Surrogate-model predictions

monoclinic Ga2O3, Na_Ga-Zn_Ga pair / ML-predicted HSE06 / stabilization energy of the pair in Na_Ga(0) + Zn_Ga(+1) → Na_Ga–Zn_Ga(+1): 0.93 eV
Hf0.5Zr0.5O2 in hafnia's polar orthorhombic form, with Hf and Zr in alternate (001) planes, B replacing a Hf atom paired with Mg replacing a Hf atom / ML-HSE06 / charge-conserving binding energy for B_Hf(-3) + Mg_Hf(-2) → B_Hf–Mg_Hf(-5): -0.46 eV
monoclinic ZrO2, nearest-neighbour configuration of P substituting for O and the Al-on-Zr substitution / surrogate HSE06 / pair binding energy (Al_Zr(-1) + P_O(+7) → Al_Zr–P_O(+6)): 3.42 eV
4H-SiC, C substituting for Si adjacent to Pt at a site normally held by Si / ML-estimated HSE06 / fixed-charge binding energy for C_Si(0) + Pt_Si(0) → C_Si–Pt_Si(0): 0.42 eV
InGaZnO4 in P2/m, Ti on the In site next to a vacancy on the O site, an ordered alloy / surrogate HSE06 / binding energy of the +3 complex: -0.42 eV
monoclinic HfO2, Ba on Hf's site next to interstitial Be / ML-estimated HSE06 / binding energy (attraction positive) for Ba_Hf(-2) + Be_i(+2) → Ba_Hf–Be_i(0): 1.41 eV
diamond cubic Si in Fd-3m, 1NN complex of the O interstitial with the Pd_Si substitutional defect / ML-predicted HSE06 / energy lowering upon pairing, Pd_Si(0) + O_i(0) → Pd_Si–O_i(0): 0.57 eV
α-quartz SiO2, nearest-neighbour configuration of a vacancy left by a missing Si atom and H at an interstitial site / estimated HSE06 / binding energy (positive if they attract) (between neutral defects): 4.84 eV
zinc-blende ZnSe, P at a site normally held by Zn directly beside Mg on the Zn sublattice / ML-predicted HSE06 / binding energy (positive if they attract) (Fermi level at the valence band's top): 0.23 eV
wurtzite GaN in P63mc, Na atom at an interstitial site beside Te in place of one N atom / ML-estimated HSE06 / binding energy (positive if they attract) (Fermi level at the valence band's top): -0.39 eV
wurtzite ZnO, vacancy left by a missing Zn atom as a nearest neighbour of interstitial Li / surrogate HSE06 / pair binding energy (v_Zn(0) + Li_i(+1) → v_Zn–Li_i(+1)): 1.16 eV
C in Fd-3m, 1NN complex of the Cr interstitial with Na at an interstitial site / ML-estimated HSE06 / binding energy (positive if they attract) (Cr_i(+1) + Na_i(+1) → Cr_i–Na_i(+2)): -0.31 eV
h-BN in P63/mmc, nearest-neighbor pair of In replacing a B atom and Be substituting for B / ML-predicted HSE06 / binding energy (positive if they attract) (between neutral defects): 1.13 eV
sapphire (Al2O3), vacancy of Al next to interstitial Cu / ML-HSE06 / binding energy associated with v_Al(-3) + Cu_i(+2) → v_Al–Cu_i(-1): 4.11 eV
hafnon (HfSiO4), In on the Hf sublattice adjacent to Sn substituting for Hf / ML-estimated HSE06 / equilibrium binding energy at the conduction band's bottom: -0.49 eV
zinc-blende GaAs, single Re atom replacing Ga as a nearest neighbour of the F-on-As substitution / surrogate HSE06 / charge-conserving binding energy for F_As(+2) + Re_Ga(0) → F_As–Re_Ga(+2): 0.7 eV
zircon, ZrSiO4, complex of strontium substituting for zirconium and yttrium in place of one zirconium atom / ML-HSE06 / binding energy evaluated at mid-gap: -0.59 eV
bixbyite Y2O3, complex of C replacing an Y atom and S on the O site / surrogate HSE06 / energy gain upon C_Y(+1) + S_O(+4) → C_Y–S_O(+5): 2.06 eV
wurtzite AlN, Hf on Al's site next to interstitial Cr / ML-estimated HSE06 / fixed-charge binding energy for Hf_Al(+1) + Cr_i(+1) → Hf_Al–Cr_i(+2): -0.22 eV
diamond-cubic Ge, O_Ge-Sn_Ge pair / ML-HSE06 / neutral binding energy: 0.65 eV
zinc-blende ZnTe, nearest-neighbor pair of Ga in place of one Zn atom and As substituting for Te / surrogate HSE06 / binding energy of the complex formed via As_Te(-1) + Ga_Zn(+1) → As_Te–Ga_Zn(0): 0.7 eV
hexagonal La2O3, Sb at a site normally held by La and a vacant O site on neighbouring sites / surrogate HSE06 / reaction energy gain for Sb_La(-2) + v_O(-2) → Sb_La–v_O(-4): 1.42 eV
beta-Si3N4 in P63/m, first-neighbour pair formed by Ga substituting for Si and an interstitial Cr atom / ML-estimated HSE06 / defect-pair binding energy for Ga_Si(-1) + Cr_i(-1) → Ga_Si–Cr_i(-2): -0.29 eV
bulk 2H-WS2, Na substituting for W and Zn at a site normally held by W side by side / ML-HSE06 / energy gain upon Na_W(-1) + Zn_W(0) → Na_W–Zn_W(-1): 1.49 eV